Surrogate-model predictions for known or invented materials (not first-principles results)

At the ML model of a dielectric-dependent hybrid + spin-orbit coupling level, NaNbO3/La0.5Bi0.5AlO3 on LaGaO3(001) (remark: this method failed a lab check) shows an electron barrier from the first layer into the second of 1.0 eV.
At the ML model of a dielectric-dependent hybrid + spin-orbit coupling level, a lead metastannate/Pb0.5Sr0.5SnO3 heterostructure, (001) orientation, at the in-plane lattice constant of PbHf0.75Ti0.25O3 (remark: this method failed a lab check) shows an electron barrier from the first layer into the second of 0.1 eV.
At the ML model of a dielectric-dependent hybrid + spin-orbit coupling level, a β-Ga1.75In0.25O3/β-Al1.25In0.25Ga0.5O3 heterostructure, (−201) orientation, at the in-plane lattice constant of β-Ga2O3 (remark: this method failed a lab check) shows an electron barrier from the first layer into the second of 0.8 eV.
According to an ML model of a dielectric-dependent hybrid + spin-orbit coupling, a Ca0.5Sr0.5SnO3/potassium metaantimonate heterostructure, (001) orientation, at the in-plane lattice constant of PbHfO3 (remark: this method failed a lab check) has an electron barrier from the first layer into the second of -2.6 eV.
According to an ML model of a dielectric-dependent hybrid + spin-orbit coupling, LaScO3/SrSnO3 on SrHfO3(001) (remark: this method failed a lab check) has an electron barrier from the first layer into the second of -2.7 eV.
At the ML model of a dielectric-dependent hybrid + spin-orbit coupling level, a calcium zirconate/lead titanate heterostructure, (001) orientation, at the in-plane lattice constant of LSAT (remark: this method failed a lab check) shows an electron barrier from the first layer into the second of -2.3 eV.
At the ML model of a dielectric-dependent hybrid + spin-orbit coupling level, a potassium tantalate/calcium zirconate heterostructure, (001) orientation, at the in-plane lattice constant of AgNbO3 (remark: this method failed a lab check) shows an electron barrier from the first layer into the second of 2.3 eV.
According to an ML model of a dielectric-dependent hybrid + spin-orbit coupling, a LaY0.5In0.5O3/lanthanum scandate heterostructure, (001) orientation, at the in-plane lattice constant of KTaO3 (remark: this method failed a lab check) has an electron barrier from the first layer into the second of -0.1 eV.